# Machine-learning estimates for possibly hypothetical materials

When CsSr4NpSiGe2Te11 [Cmcm] is calculated with ML-r2SCAN+rVV10, the hole effective mass mh* is 1.84 m_e. We ran ML-r2SCAN+rVV10 with HSE06 band edges on P21/c La2Si2O7 (001) on P63/mmc WSe2 (0001) and found that its barrier height for holes going from the film to the substrate is -2.31 eV. We ran ML-r2SCAN+rVV10 on amorphous SiO2-TiO2 (molar ratio 96:4) (remark: a learned potential made the glass) and found that its formation energy E_f is -2.99 eV per atom. When AlHfNbO6 [P42nm] is calculated with ML-HSE06 hybrid DFT, the formation enthalpy is -3.12 eV per atom. We ran ML-r2SCAN with HSE06 band edges on a F dopant on an O site (FO) in LiSmW2O8 [I-4] (remark: further charges may be stable; 4f levels left out) and found that its (0/+1) defect level above the top of the valence band is 4.09 eV. We ran ML-r2SCAN meta-GGA on YNb3O9 [Cmcm] and found that its hole effective mass mh* is 2.56 m_e. When ordered Sr0.5Ca0.5YSe2 [P2/m] is calculated with ML-r2SCAN+rVV10, the modulus of rigidity is 41.0 GPa. We ran ML-r2SCAN meta-GGA on the (211) facet of LiTaGa2 [P4/mmm] and found that its E_vac − EF is 3.88 eV. When the (101) facet of Sc2OsPb [P4/mmm] is calculated with ML-r2SCAN+rVV10, the γ_surf is 1.54 J m-2. When LaTiAl2Ga [I-4m2] is calculated with ML-r2SCAN meta-GGA, the compression modulus is 79 GPa. When single-layer ZrS2/Zr (0001) is calculated with ML-r2SCAN+rVV10, the unrelaxed work of separation W_sep is 3.31 J m-2. We ran ML-r2SCAN meta-GGA on RbNaFeS3 [P-1] and found that its ε_elec from r2SCAN is 5.63.